# Values estimated by a neural network for real and hypothetical materials (not simulated directly)

When the (011) surface plane of orthorhombic MgEr2O4 (space group Pnma) (from the bulk band edges) is calculated with ML-DFT-r2SCAN (remark: 4f levels left out), the ionisation energy is 6.00 eV.
When Ca3Fe3NbSi2O14 (space group R3) is calculated with ML-r²SCAN+U and HSE06, the ε_inf is 3.62.
When Li6MgTe4 (space group Cmcm) is calculated with ML-r²SCAN+D4, the predicted Eg is 2.94 eV.
When the (01-12) surface of LaYO2Cl2 (space group R3m) is calculated with ML-DFT-r2SCAN, the surface energy γ is 0.55 J m⁻².
When monoclinic ZrNb2O5 (space group C2/m) is calculated with ML-DFT-HSE06, the predicted Eg is 0.42 eV.
When a-Sn–In–W–O (24.7 at.% Sn, 6 at.% In, 2.7 at.% W and 66.6 at.% O) is calculated with ML-r²SCAN+rVV10 (remark: a learned potential made the glass), the material density is 6.67 g cm⁻³.
When orthorhombic NaSr4LiIrPtO12 (space group Cmc21) is calculated with ML-DFT-r2SCAN, the modulus of elasticity in shear is 43.0 GPa.
When monoclinic SrPbGe2O7 (space group Cm) (evaluated at temperature T = 300 K) is calculated with ML-DFT-r2SCAN, the lattice thermal conductivity κ_pure of isotopically pure material is 1.93 W/(m·K).